Estimates from a network trained on simulations for materials that may not exist (not calculations)

formula & theory & remark & form. energy [eV per atom] \\
\hline
amorphous In$_{0.6}$Si$_{0.4}$O$_{0.92}$N$_{0.52}$ & ML-r2SCAN meta-GGA & a learned potential made the glass & -1.8 \\
amorphous Si$_{0.85}$Ti$_{0.08}$Mg$_{0.07}$O$_{1.6}$N$_{0.22}$ & ML-r2SCAN meta-GGA & a learned potential made the glass & -2.7 \\
amorphous GeO$_2$–Li$_2$O–Ta$_2$O$_5$ (78 mol% GeO$_2$, 12.8 mol% Li$_2$O, 9.1 mol% Ta$_2$O$_5$) & ML-r2SCAN meta-GGA & a learned potential made the glass & -2.3 \\
amorphous TiO$_2$–SrO–SiO$_2$ (61 mol% TiO$_2$, 21 mol% SrO, 18 mol% SiO$_2$) & ML-r2SCAN meta-GGA & a learned potential made the glass & -3.1 \\
amorphous Ge$_{12}$As$_{21}$Sb$_{12}$Te$_{14}$S$_{41}$ (at.%) & ML-r2SCAN+D3 & a learned potential made the glass & -0.1 \\
amorphous Si$_{0.4}$La$_{0.27}$Sc$_{0.22}$Ti$_{0.11}$O$_{1.17}$N$_{0.39}$ & ML-r2SCAN meta-GGA & a learned potential made the glass & -2.8 \\
amorphous SiO$_2$–WO$_3$ (82 mol% SiO$_2$, 18 mol% WO$_3$) & ML-r2SCAN meta-GGA & a learned potential made the glass & -2.8 \\
amorphous SiO$_2$–Ta$_2$O$_5$–SrO–La$_2$O$_3$ (46.5 mol% SiO$_2$, 17 mol% Ta$_2$O$_5$, 27.7 mol% SrO, 8.8 mol% La$_2$O$_3$) & ML-r2SCAN meta-GGA & a learned potential made the glass & -3.2 \\
glassy silicon strontium oxynitride (Sr/(Si+Sr) = 0.13, N/(N+O) = 0.36) & ML-r2SCAN meta-GGA & a learned potential made the glass & -2.2 \\
amorphous Ge69Y31 oxynitride with 33% N & ML-r2SCAN meta-GGA & a learned potential made the glass & -2.0 \\
amorphous Ge$_7$Te$_{81}$Se$_{12}$ (at.%) & ML-r2SCAN+D3 & a learned potential made the glass & 0.1 \\
amorphous Si$_{0.35}$La$_{0.33}$Y$_{0.32}$ON$_{0.45}$ & ML-r2SCAN meta-GGA & a learned potential made the glass & -2.8 \\
amorphous Ge75Sc25 oxide & ML-r2SCAN meta-GGA & a learned potential made the glass & -2.4 \\
amorphous Ga$_2$O$_3$–SrO–SiO$_2$ (31.6 mol% Ga$_2$O$_3$, 39.5 mol% SrO, 28.9 mol% SiO$_2$) & ML-r2SCAN meta-GGA & a learned potential made the glass & -2.8 \\
amorphous Ga$_6$Ge$_{18}$S$_{76}$ (at.%) & ML-r2SCAN+D3 & a learned potential made the glass & -0.2 \\
amorphous Ta40Si39Al21 oxynitride with 29% N & ML-r2SCAN meta-GGA & a learned potential made the glass & -2.3 \\
amorphous Ga$_2$O$_3$–SiO$_2$–Al$_2$O$_3$ (38.4 mol% Ga$_2$O$_3$, 55.1 mol% SiO$_2$, 6.5 mol% Al$_2$O$_3$) & ML-r2SCAN meta-GGA & a learned potential made the glass & -2.6 \\
amorphous Ge$_{21}$Si$_{17}$Se$_{62}$ (at.%) & ML-r2SCAN+D3 & a learned potential made the glass & -0.3 \\
amorphous Ge$_{37}$As$_{30}$S$_{33}$ (at.%) & ML-r2SCAN+D3 & a learned potential made the glass & -0.1 \\
amorphous Al$_{0.56}$Si$_{0.29}$Sc$_{0.09}$Ti$_{0.06}$O$_{1.02}$N$_{0.44}$ & ML-r2SCAN meta-GGA & a learned potential made the glass & -2.5 \\
amorphous La$_{0.68}$Si$_{0.32}$O$_{1.54}$N$_{0.08}$ & ML-r2SCAN meta-GGA & a learned potential made the glass & -3.4 \\
amorphous Sn$_8$As$_{25}$Te$_{29}$Se$_{38}$ (at.%) & ML-r2SCAN+D3 & a learned potential made the glass & 0.0 \\
amorphous Y61Si31Al8 oxynitride with 10% N & ML-r2SCAN meta-GGA & a learned potential made the glass & -3.3 \\
amorphous Ge$_4$Sb$_7$Te$_{69}$Se$_{20}$ (at.%) & ML-r2SCAN+D3 & a learned potential made the glass & 0.1 \\